Approximate values: calculated results with some random noise added.

What does approximate DFT (r2SCAN) give for the Em (3D) of Sn migration by the vacancy mechanism in TiN (Fm-3m, rock-salt, on Ti's site, paired with a vacancy of Ti)? 3.93 eV.
Within approximate hybrid DFT (HSE06), the impurity segregation energy (interface minus bulk In0.25Ga0.75As) for Ga- or In-site Be at the In0.25Ga0.75As-on-GaAs(001) interface (1.56·10¹⁴ at./cm²) comes to about -0.05 eV.
For reference, the approximate hybrid DFT (HSE06) pair binding energy (positive if bound) for C_Ga^{+} + C_Ga^{+} + 2 e⁻ → (C_Ga–C_Ga)^{0} for C on Ga's site next to C on Ga's site in wurtzite GaN (P63mc) is 1.8 eV.
In the approximate r2SCAN with HSE06 band edges description of Rh on Ga2AsSb(110) (remark: this method failed a lab check: a barrier's change between two contacts on one III–V crystal; this method failed a lab check: a barrier's change between two nitrides or other such compounds on Si or Ge), the barrier height ΦBn is 0.0 eV.
Next is Bi in place of As or P at the interface of In0.5Al0.5As on InP(001) (1.43×10¹⁴ per cm²), where approximate DFT (r2SCAN) puts the impurity segregation energy (interface minus bulk In0.5Al0.5As) at about -0.1 eV.
In the case of Zr migration by the vacancy mechanism in TiO2 (P42/mnm, rutile, on Ti's site, paired with a vacancy of Ti, charge -4), the highest transition-state energy among solute hops from approximate hybrid DFT (HSE06) is 2.12 eV.
Using approximate PBE0, we find that the pair binding energy (positive if bound) for Vac_O^{2+} + Vac_Sc^{0} → (Vac_O–Vac_Sc)^{2+} for a scandium–oxygen divacancy in cubic scandia (Ia-3) (remark: the host may rearrange around v_O–v_Sc(+2)) is 1.72 eV.
The approximate hybrid DFT (HSE06) functional places the pair binding energy (positive if bound) for Fermi energy at the valence band edge for a pair made of a substitutional Si impurity at the B site and a substitutional Si impurity at the B site in zinc-blende boron arsenide at -0.7 eV.
Evaluating the energy of the lowest-lying structure found with net charge +1 and pair distance 4.64 Å, referenced to the closest pair for N on O's site next to a vacancy of O in monoclinic ZrO2 (P21/c) with approximate DFT (r2SCAN) gives about 0.54 eV.
The entry for He migration by the interstitial mechanism in AlAs (F-43m, zinc-blende, charge 0) records the approximate DFT (r2SCAN) Em (3D) as about 0.55 eV.
This section concerns interstitial Cu at the Si0.5Ge0.5/Ge(001) interface (1.55·10¹⁴ at./cm²) (remark: another sort of site lies lower; the alloy is an ordered stand-in), whose impurity segregation energy (interface minus bulk Si0.5Ge0.5) in approximate hybrid DFT (HSE06) is 0.0 eV.
For the barrier height ΦBp of an Ir2Si contact to GaN(10-10) (remark: this method failed its lab check), approximate r2SCAN with HSE06 band edges yields 1.28 eV.
Turning to trigonal CaZn2As2(0001) with a tetragonal Zr3GeO8(001) overlayer, the approximate r2SCAN+rVV10 with HSE06 band edges ΔEv (Zr3GeO8 relative to CaZn2As2) amounts to -5.14 eV.
Based on approximate hybrid DFT (HSE06), the metastable (+/0) charge transition level above the VBM for O on N's site next to Si on Ga's site in wurtzite GaN (P63mc) is estimated at about 3.54 eV.
Estimated intergranular segregation free energy for the Ag host with Pd solute at T = 450 K (approximate DFT (r2SCAN)): about 0.2 eV.
For a pair made of a vacant N site and a substitutional Y impurity at the Al site in wurtzite aluminum nitride (P63mc), the (-/2-) charge transition level above the VBM expected from approximate DFT (r2SCAN) is 4.49 eV.
System: the Pt host with Co solute at T = 850 K; functional: approximate DFT (r2SCAN); intergranular segregation free energy: 0.10 eV.
Method: approximate DFT (r2SCAN); property: energy of the lowest-lying structure found with net charge 0 and pair distance 5.68 Å, referenced to the closest pair; structure: Si on Ge's site next to Sn on Ge's site in diamond-cubic Ge (Fd-3m); value: -0.06 eV.
